Predictions of a model fitted to DFT for materials that may not exist (not first-principles results)

Task: estimate the ML-HSE06 result for monoclinic AgZrO(AsO4) in C2/c.
Answer: estimated band gap 3.75 eV